# Output of a DFT surrogate for real and hypothetical materials (not first-principles results)

ML-r²SCAN predicts that Hf5Mn4Be [Pmmm] has a longitudinal sound speed of 4.11 km/s.
ML-r2SCAN+rVV10 and r2SCAN gives Cd$_{3}$STe$_{2}$ [Cc, no. 9] an electron Frohlich coupling of 0.341.
ML-r²SCAN predicts that Ba$_{6}$Bi$_{9}$In$_{4}$Mn$_{5}$Sn$_{6}$ [Imm2, no. 44] has a highest plasma frequency of 2.20 eV.
ML-r2SCAN+U shifted to the HSE06 gap predicts that MnGeF6 [R-3] has a refractive index at 589 nm (along c) of 1.46.
ML-r2SCAN + spin-orbit coupling predicts that Ag$_{2}$HfS$_{3}$ [P2$_{1}$/m, no. 11] has a r2SCAN gap with the coupling of 1.20 eV.
ML-r2SCAN+rVV10 shifted to the HSE06 gap gives RbNaZnS2 [C2/c] an onset of direct absorption at 10 per μm of 4.44 eV.
ML-r2SCAN + spin-orbit coupling predicts that Ba5Bi2O2 [P4/mmm] has a conduction spin splitting of 0.0 meV.
ML-r²SCAN predicts that TiAl8MoW [C2/m] has a resistivity times mean free path along worst axis of 41.7 ×10⁻¹⁶ Ω m².
ML-r²SCAN gives ordered Cd$_{0.5}$Zn$_{0.5}$S [P3m1, no. 156] (at a temperature of 300 K) a lattice thermal conductivity of 10.9 W/(m K).
ML-r2SCAN+U and HSE06 gives sodium manganese pyrophosphate [P$\bar{4}$2$_{1}$m, no. 113] a highest polar longitudinal frequency of 1233 cm-1.
ML-r²SCAN predicts that NaNi4V3O12 [I-42d] has an elastic constant (C44) of 59.8 GPa.
ML-r²SCAN predicts that Mo$_{9}$Pt [P4/mmm, no. 123] has a states at Fermi level with spin-orbit coupling of 0.628 per eV per atom.
ML-r2SCAN+rVV10 predicts that SrCu [P63/mmc] has a zero point energy of 20.5 meV/atom.
ML-r²SCAN predicts that BRhSc [Pnma, no. 62] has an interband ε2 (0.5 eV) of 43.4.
ML-r²SCAN gives AlGaGeRh$_{10}$Sb$_{3}$ [Pmm2, no. 25] a plasmonic quality −ε1/ε2 at 633 nm of 0.04.
ML-r²SCAN gives Co$_{5}$MgN$_{6}$ [C2/m, no. 12] a mean sound speed of 4.89 km/s.
ML-r²SCAN gives Ag3Ga [Pm-3m] a vibrational free energy (100 K) of 10.8 meV/atom.
ML-r²SCAN predicts that B$_{2}$LiNbO$_{6}$ [Pmn2$_{1}$, no. 31] has an electron mass (along c) of 2.24 m_e.
ML-r2SCAN+U predicts that CrMn$_{3}$O$_{32}$P$_{8}$Sb$_{2}$Ti$_{3}$ [P$\bar{1}$, no. 2] has a hole density of states mass of 11.0 m_e.
ML-r²SCAN predicts that BiMgSnSr [I4/mmm, no. 139] has a states at Fermi level of 0.277 per eV per atom.
ML-r²SCAN predicts that CaNi$_{12}$Si$_{6}$Te$_{2}$Y$_{3}$ [I4/mmm, no. 139] has an elastic constant (C11) of 213 GPa.
ML-HSE predicts that the CdO$_{3}$Zn$_{2}$ (100) surface [Imm2, no. 44] (from the bulk band edges) has an electron affinity of 4.91 eV.
ML-r²SCAN gives Ca$_{3}$Co$_{5}$Hf$_{6}$Ni$_{10}$ [P31m, no. 157] a Debye temperature of 294 K.
ML-r²SCAN gives AlCa$_{4}$GeN$_{2}$ [P$\bar{6}$m2, no. 187] (remark: probably metallic, and in good metals electrons carry most of the heat) a minimum lattice thermal conductivity of 0.98 W/(m K).